Machine-learning estimates, not calculations

| compound | functional | work of separation [J/m²] |
|---|---|---|
| P6/mmm HfB2(0001) on I-4 Zr3Te(110) | ML-predicted r2SCAN+rVV10 | 7.16 |
| P-62m NaO(10-10) on Fm-3m PbS(100) | ML-predicted r2SCAN+rVV10 | 0.86 |